Estimates, from a fitted model

For each compound: ML-estimated refractive index; ML-estimated highest Raman-active frequency [cm⁻¹]; ML-estimated enthalpy of formation [eV per atom]; ML-estimated Debye temperature [K]; ML-estimated bulk modulus K [GPa]
BaSn(BO3)2: 1.8 1270 -2.68 410 92
Cs4SnSe4: 2.0 222 -1.24 118 14.0
H4Sr(NO3)2: 1.6 2734 -1.01 290 25.1
NaBS4Cl4O12: 1.5 1430 -1.41 236 13.4
RbTePCl10: 1.9 503 -0.94 155 11.5
Zn2GeH2S5: 2.1 1527 -0.64 298 38.7
Ba3N2 (barium nitride): 3.0 439 -0.67 164 36.7
NdSeF: 2.5 296 -3.16 314 94
Ba5Eu8Mn4S21: 2.5 346 -1.99 247 58
RbNiI3 [P63/mmc, #194]: 2.1 208 -0.87 119 15.6
CeZrNbO6: 2.1 793 -3.50 443 134
FI [Cmcm]: 2.2 417 -0.87 139 11.9
CaSeO4·2H2O: 1.6 2499 -1.48 357 40.0
Pr0.05Y0.95Ba2SbO6: 2.0 757 -3.04 470 147
Pt2N2O: 3.6 999 0.14 276 146
Hf0.94Y0.06O1.925: 2.1 757 -3.90 465 195